Estimates, from a fitted model

Each compound, then its ML-estimated bulk modulus K [GPa]
Ce<sub>0.06</sub>Pr<sub>0.94</sub>, 28.8
BeNiP<sub>6</sub>, 108
TbSbO<sub>4</sub>, 158
Ge0.08Sn0.92O2, 213
MgTi<sub>2</sub>, 78
C<sub>4</sub>B<sub>5</sub>, 237
YCu<sub>3.48</sub>Al<sub>8.52</sub>, 102
RbC<sub>3</sub>, 23.9